# Approximate values from a learned model for materials that may not exist (not simulated directly)

With ML-DFT-r2SCAN, we obtain for Cr2NiB2 [Cmmm, no. 65] an ε_2^inter(1 eV) of 38.4. With ML-r2SCAN+rVV10, we obtain for PtAsS [Pnna, no. 52] a C44 of 31.3 GPa. Calculations on Ba3Rh2IrSn3 [P-62m] with ML-DFT-r2SCAN yield a D(E_F) with spin-orbit interaction of 0.613 per eV per atom. Calculations on CoNiCrO4 [P4/nmm, no. 129] with ML-r2SCAN+U yield an n-type DOS effective mass of 3.5 m₀. With ML-r2SCAN+rVV10 with HSE06 band edges, we obtain for interstitial K in KBaCdPTe [Cmc21] (in the growth that favours it most) (remark: further charges may be stable) a formation energy at the VBM for charge state +2 of 0.44 eV. With ML-DFT-r2SCAN, we obtain for CrNi9Zn2 [P4/mmm, no. 123] a T_Debye of 483 K. Calculations on ordered Ba0.5Ca0.5MgF4 [I-4, no. 82] with ML-DFT-r2SCAN yield a bandgap pressure coefficient α_P of 76 meV/GPa. Calculations on C3H5KI2O5 [Pnnm, no. 58] with ML-r2SCAN+rVV10 shifted to the HSE06 gap yield a threshold energy for direct absorption of 10 per micrometer of 4.48 eV. Calculations on Ca2Y(CO3)2F3 [Pbcn, no. 60] with ML-DFT-r2SCAN yield a highest LO phonon frequency at Γ of 1599 cm^-1. With ML-DFT-r2SCAN, we obtain for Fr2NaGa3F12 [P63/m, no. 176] (T = 300 K) a median phonon scattering time for heat-carrying modes of 6.3 ps. Calculations on a C6H6Cl2FeN2Se2(021) slab [C2/c, no. 15] with ML-r2SCAN+rVV10 yield an isotropic part of the surface stress tensor (positive for tension) of 0.07 N/m. Calculations on a neutral Zr vacancy in Ba2ZrNbO6 [P4/mmm] (Zr-rich) with ML-DFT-r2SCAN yield a defect formation energy (no ionic relaxation) of 8.4 eV. Calculations on Ba4SiTeSe [I212121, no. 24] with ML-r2SCAN+rVV10 yield a minimum lattice thermal conductivity κ_min of 0.339 W m-1 K-1. Calculations on Ra2TiCuNi2P4 [C2/m, no. 12] with ML-vdW-DF-cx yield a total DOS at the Fermi energy of 0.534 per eV per atom. With ML-DFT-r2SCAN, we obtain for YYb3O6 [Ia-3, no. 206] a highest LO phonon frequency at Γ of 598 cm^-1. Calculations on Sr3CrN4 [Pnma] with ML-r2SCAN shifted to the HSE06 gap yield a n(589 nm) of 2.64.